Surrogate-model predictions

We ran ML-predicted HSE06 on the nearest-neighbour pair of a single Zn atom replacing C and one B atom in place of a host C atom in 4H-SiC (P63mc) (remark: shallow levels aren't counted) and found that its 0/-1 transition level relative to the CBM (downward) is 1.99 eV.

When vacancy-mediated N diffusion in HfO2 (P21/c) (monoclinic, on O's site, paired with a vacancy of O, charge +1) is calculated with ML-r2SCAN, the migration barrier is 2.25 eV.

When diffusing Cu interstitials in charge state +2 in Al2O3 (θ-phase) is calculated with estimated r2SCAN, the migration barrier is 0.26 eV.